Machine-learning estimates, not calculations

compound	case	functional	result
ferroelectric orthorhombic HfO2	1NN complex of interstitial K with C on the O sublattice	surrogate HSE06	binding energy (positive if they attract) (between neutral defects) 3.28 eV
wurtzite AlN	Ta on Al's site next to interstitial H	estimated HSE06	charge-conserving binding energy for Ta_Al(+2) + H_i(-1) → Ta_Al–H_i(+1) 2.18 eV